Estimates, from a fitted model

# ML-estimated electronic dielectric constant; ML-estimated band gap [electron volts]; ML-estimated Debye temperature Θ_D [K]; ML-estimated highest optical phonon frequency [cm⁻¹]; ML-estimated formation enthalpy [eV per atom]
Fe0.38Cu0.62Cr2S4 [Fd-3m]: 11, 0.74, 370, 391, -0.81
Cr2 Fe1 O8 Rb1: 4.2, 1.5, 300, 951, -1.80
Ag6 Ba1 Ge2 S10 Sn1: 6.0, 1.8, 210, 424, -0.56
Fe0.99Ni0.01O: 6.0, 1.7, 440, 387, -1.42
Ca2 Fe12 Mg2 O22 [R-3m]: 5.2, 1.9, 560, 713, -2.04
Co0.05Hg0.95Br3.1: 4.6, 2.5, 100, 245, -0.49
Cl1 P1 Zr1: 7.2, 1.4, 270, 373, -1.68
H1 Nb1 O5 Sn1: 4.5, 3.6, 480, 1779, -2.17
NaSi3: 11, 1.1, 440, 501, -0.02
SrCu3Si4O12 [Im-3]: 3.4, 2.7, 640, 977, -2.50
Ba1 O4 Pd3: 10, 0.41, 350, 585, -1.26
Fe0.23Co0.69O: 5.7, 2.3, 480, 541, -1.40
BSe [R3m]: 6.9, 2.8, 350, 1035, -0.39
SnIBr (tin(II) bromide iodide): 6.7, 2.9, 120, 169, -0.66
CsNa3CdI3Br3: 3.0, 4.0, 120, 212, -1.50
B2 Ca2 S5: 4.5, 3.5, 340, 977, -1.35
As5 O14 Y1: 3.1, 4.6, 390, 1021, -1.79
FeCo2F6: 2.3, 4.9, 420, 529, -2.39
S6 Si1 Te2: 6.9, 2.0, 190, 583, -0.24
Zn0.74Fe0.26S: 5.5, 2.5, 330, 341, -0.90
Ge1 O8 Sr6 [Fm-3m]: 3.3, 4.3, 430, 541, -2.93
In0.15Al0.85P: 7.6, 2.4, 470, 458, -0.72
Cu1 O4 Tm2: 5.6, 1.7, 370, 616, -3.06
Ge0.35Ir0.65O2 [P42/mnm]: 10, 1.2, 490, 807, -1.17
Li2ReOsO5: 7.7, 0.45, 420, 758, -1.67
MnBi0.1Sb1.9Te4: 30, 0.17, 160, 168, -0.25
Cr1 F1 Se2 Te1 [R-3m]: 10, 1.0, 210, 366, -0.87
Ca4Ga6Cu3Ge2S20: 5.4, 2.7, 300, 435, -1.10
Al0.62In0.38N [P6_3mc]: 4.8, 3.2, 610, 769, -1.01
RbCuF3 (rubidium copper trifluoride): 2.6, 3.2, 300, 485, -2.39
Ge1 P2 Se6: 7.4, 1.9, 160, 470, -0.20
SmHo2CoO6: 4.5, 2.3, 420, 678, -3.23